Predictions of a model fitted to DFT for materials that may not exist.

We ran ML-r²SCAN on a learned potential's paths on migration of the boron vacancy in manganese monoboride (MnB) [Cmcm, no. 63] (path: the easiest) and found that its migration barrier is 0.97 eV.
When migration of the germanium vacancy in Ba4Zn4Ge19 [I-42m, no. 121] (path: the easiest) is calculated with ML-r²SCAN on a learned potential's paths, the migration barrier is 0.69 eV.
When migration of the barium vacancy in barium zincate (BaZnO2) [Pmc21, no. 26] (ion charge: 2, path: the easiest) is calculated with ML-r²SCAN on a learned potential's paths, the migration barrier is 1.23 eV.
When migration of the nickel interstitial in CoNi3 [P4/mmm, no. 123] (path: the easiest) is calculated with ML-r²SCAN on a learned potential's paths, the migration barrier is 0.21 eV.